VSi2 on diamond(110) was studied in ML-DFT (r2SCAN), where its interface energy per unit area equals 4.1 J m⁻².
B4S [Cm] was studied in ML-DFT (r2SCAN), where its direction-averaged coefficient of linear thermal expansion (CLTE) at 300 K equals 3 ppm/°C.
Within ML-DFT (r2SCAN), Y3Sn3Ir4Rh2 [P4mm] is found to have an unscreened plasma frequency of 3.2 eV.
Within ML-r2SCAN+rVV10, C13H10FNO4S [Pc] is found to have an effective mass of holes of 9 m_0.
Substitutional Al on the Ge site in MgGeO3 [Cmcm] (under the most favorable growth conditions for the defect) was studied in ML-r2SCAN with HSE06 band edges (remark: further charges may be stable), where its formation energy ΔE_f with the Fermi level at the center of the bandgap equals 0.2 eV.
Within an ML model of a dielectric-dependent hybrid with spin–orbit coupling, the NaTaO3/KTa0.75Nb0.25O3 heterojunction, coherently strained to (001)-oriented LaAl0.75Sc0.25O3 (remark: this method failed a lab check) is found to have a hole barrier from NaTaO3 into KTa0.75Nb0.25O3 of -0.2 eV.
Nb/Zr site exchange in Zr4Nb2Ga3 [Pmm2] (charge: 0) was studied in ML-DFT (r2SCAN), where its defect formation energy E_form of a closely spaced antisite pair equals 0.2 eV.
Within ML-DFT (r2SCAN), SrCa4Mg [Pmma] is found to have an estimated E_g of 0.0 eV.
Within ML-r2SCAN+rVV10 with HSE06 band edges, monolayer SnS contacted by HfTe2 (remark: this method failed a lab check) is found to have an n-type barrier height of 1.7 eV.
the In0.3125Ga0.6875As0.375Sb0.625/AlGaSb (81.25% Al) heterojunction, coherently strained to (001)-oriented AlAs0.125Sb0.875 was studied in ML-HSE06 with spin–orbit coupling (remark: this method failed a lab check), where its electron barrier from In0.3125Ga0.6875As0.375Sb0.625 into Al0.8125Ga0.1875Sb equals 0.9 eV.
amorphous Nb0.41Ti0.3Si0.25La0.04O2.19 was studied in ML-r2SCAN+rVV10 (remark: a learned potential made the glass), where its E equals 77 GPa.
Within ML-r2SCAN+rVV10, Sc2GeS5 [C2/c] (remark: without LO-TO splitting) is found to have an ω_max(Γ) of 427 cm^-1.